ML estimates for real and hypothetical materials (not simulated directly)

At the ML-HSE06+SOC level, the In0.4375Ga0.5625As0.75P0.25–GaAsSb (31.25% Sb) heterointerface, pseudomorphic on InP(001) (remark: this method failed a lab check) shows an electron barrier from the first layer into the second of 0.16 eV.